Estimates, from a fitted model

Each compound, then its ML-estimated refractive index
Mo₂SnO₈: 1.94
Ni₀.₅₅₂Cd₀.₂₇₃Sr₀.₀₅₂₅Ba₀.₁₂₂₅F₂: 1.53
BaPtF6: 1.60
NaSrGdH₂O₂ [No. 139]: 1.97
CSeO [No. 160]: 1.68
Sr₂ScGaO₄S: 2.02
La3GeN4F [Pnma]: 2.51
NaSr₃Be₃Bi₃O₉F₄ [No. 160]: 1.90
BaCl2O6: 1.58
Tm₂Be₂SiO₇: 1.82
CaGe2(BO4)2: 1.70